Calculated results with some random noise added

| crystal | symmetry | system | theory | position of the -1/-2 level above the VBM [eV] |
|---|---|---|---|---|
| monoclinic HfO2 | P21/c | complex of strontium at a hafnium site and zirconium at a hafnium site | approximate HSE06 | 0.87 |